Rough figures, taken from calculations and perturbed at random.

For Ga migration by the vacancy mechanism in Rh (Fm-3m, fcc, on Rh's site, paired with a vacancy of Rh), approximate r2SCAN meta-GGA gives the vacancy formation energy as about 1.31 eV.
Next is diffusion of the Au$_\text{Cu}$-V$_\text{Cu}$ complex in fcc Cu (Fm-3m), where approximate r2SCAN meta-GGA puts the vacancy formation energy at 1.2 eV.
Note on diffusion of the Mn$_\text{Al}$-V$_\text{Al}$ complex in fcc Al (Fm-3m): vacancy formation energy with approximate r2SCAN meta-GGA is 1.1 eV.
As for diffusion of the Ti$_\text{Ta}$-V$_\text{Ta}$ complex in bcc Ta (Im-3m), the vacancy formation energy with approximate r2SCAN meta-GGA comes out at about 2.8 eV.
Modelling diffusion of the Ru$_\text{Rh}$-V$_\text{Rh}$ complex in fcc Rh (Fm-3m) with approximate r2SCAN meta-GGA, one finds that the vacancy formation energy is about 1.36 eV.
Property: vacancy formation energy; system: diffusion of the Nb$_\text{Au}$-V$_\text{Au}$ complex in fcc Au (Fm-3m); approximate r2SCAN meta-GGA value: 0.6 eV.
Approximate r2SCAN meta-GGA predicts the vacancy formation energy for diffusion of the In$_\text{Pt}$-V$_\text{Pt}$ complex in fcc Pt (Fm-3m) to be about 0.71 eV.
Note that the approximate r2SCAN meta-GGA vacancy formation energy for diffusion of the In$_\text{Ir}$-V$_\text{Ir}$ complex in fcc Ir (Fm-3m) is about 1.0 eV.
At the approximate r2SCAN meta-GGA level, the vacancy formation energy for diffusion of the In$_\text{Mo}$-V$_\text{Mo}$ complex in bcc Mo (Im-3m) is about 3.07 eV.
In the case of diffusion of the Pd$_\text{Ru}$-V$_\text{Ru}$ complex in hcp Ru (P6$_{3}$/mmc), the vacancy formation energy from approximate r2SCAN meta-GGA is 2.82 eV.
The approximate r2SCAN meta-GGA prediction for the vacancy formation energy of diffusion of the Ti$_\text{W}$-V$_\text{W}$ complex in bcc W (Im-3m) is 3.9 eV.
Our approximate r2SCAN meta-GGA estimate of the vacancy formation energy for diffusion of the Al$_\text{Au}$-V$_\text{Au}$ complex in fcc Au (Fm-3m) is about 0.00 eV.
For reference, the approximate r2SCAN meta-GGA vacancy formation energy for diffusion of the Ta$_\text{Nb}$-V$_\text{Nb}$ complex in bcc Nb (Im-3m) is 3.2 eV.
For a system consisting of diffusion of the Ni$_\text{Pt}$-V$_\text{Pt}$ complex in fcc Pt (Fm-3m), the approximate r2SCAN meta-GGA vacancy formation energy is about 0.41 eV.
The approximate r2SCAN meta-GGA data give the vacancy formation energy for diffusion of the Mo$_\text{Ir}$-V$_\text{Ir}$ complex in fcc Ir (Fm-3m) as about 1.53 eV.
Entry for diffusion of the Au$_\text{Ir}$-V$_\text{Ir}$ complex in fcc Ir (Fm-3m): approximate r2SCAN meta-GGA vacancy formation energy = 1.1 eV.
